# Learned estimates of DFT results for known or invented materials

When the (102) surface of Sr4Pd in P2/m is calculated with ML-r²SCAN, the surface energy is 0.39 J/m².
When Ge1 In4 La3 in I4/mcm is calculated with ML-r²SCAN, the energy of formation is -0.70 eV per atom.
When the Cs3 Sb1 Si1 Te4 (010) surface in P2/c is calculated with ML-r²SCAN, the surface energy is 0.12 J/m².
We ran ML-r2SCAN+rVV10 on a dilute Ti solute in Sb in R-3m and found that its heat of solution from its element is 0.70 eV.
We ran ML-r²SCAN on the Ca2 Ni6 Sb1 (190) surface in Cmc2_1 and found that its work function is 3.52 eV.
When Ba1 Hf4 Te8 in R-3m is calculated with ML-r2SCAN+rVV10, the shear modulus is 18.7 GPa.
When O7 Rb2 Se2 in C2/c is calculated with ML-HSE, the electronic permittivity is 2.36.
When F on S's site in AlPS4 in P-42c is calculated with ML-HSE (remark: further charges may be stable), the transition level above valence band (0/-1) is 1.90 eV.
We ran ML-r²SCAN on the (131) surface of W7B6C3 in Cmmm and found that its work function is 4.67 eV.
When Ca2Fe2O5 in Pnma is calculated with ML-r²SCAN, the mean lattice thermal conductivity with one isotope of each element at 300 K by the Boltzmann equation in r2SCAN is 3.5 W/(m K).
When the Cr5 Nb2 (30-32) surface in P6/mmm is calculated with ML-r²SCAN, the surface energy is 2.85 J/m².
We ran ML-HSE on Li7PaO6 in P1 and found that its estimated band gap is 5.42 eV.
When neutral V_{S} in Cd1 Cu2 Ge3 In2 S6 Te1 in Cm (S-rich) is calculated with ML-r2SCAN+rVV10, the defect formation energy is 2.20 eV.
When I6 In1 Tl4 in P4/mnc is calculated with ML-HSE, the electronic permittivity is 6.02.
We ran ML-r²SCAN on ordered Cs3.5K3.5PCl4 in R3c and found that its electronic permittivity by r2SCAN is 3.13.
When Ir_{N} in N1 O3 P1 Sr2 in Pnma (in the growth environment that most promotes this defect) is calculated with ML-r2SCAN with HSE06 band edges (remark: further charges may be stable), the formation energy with Fermi level in mid gap is 3.76 eV.
We ran ML-r²SCAN on amorphous Se41P32Y27 oxide (remark: a learned potential made the glass) and found that its static dielectric constant is 9.0.
We ran ML-r²SCAN on a neutral O vacancy in ThO2 in Fm-3m (O-rich) and found that its defect formation energy is 6.90 eV.
We ran ML-r²SCAN on Ag7 As1 Se6 in P2_13 and found that its hole mass is 2.84 m_e.
When V_{K} in K4 O16 Th1 W4 in C2/c is calculated with ML-r2SCAN with HSE06 band edges (remark: further charges may be stable), the transition level above valence band (0/-1) is 1.32 eV.
When α-Na2Si2O5 is calculated with ML-r²SCAN, the mean lattice thermal conductivity with one isotope of each element at 300 K by the Boltzmann equation in r2SCAN is 3.06 W/(m K).
When Cu1 F5 Mg1 in C2/c is calculated with ML-r²SCAN, the bulk modulus is 83 GPa.
We ran ML-r²SCAN on the (011) surface of NiWO4 in Cmcm and found that its surface energy is 0.62 J/m².
When the Co1 O8 Pb1 S2 (0001) surface in P31m is calculated with ML-r2SCAN+U, the surface energy is 0.43 J/m².